| formula | symmetry | case | functional | four-phonon share of heat-carrying phonon scattering in per cent |
|---|---|---|---|---|
| Mn4Mg3CaO12 | P21, No. 4 | at 300 kelvin | ML-r2SCAN+U | 5.60 |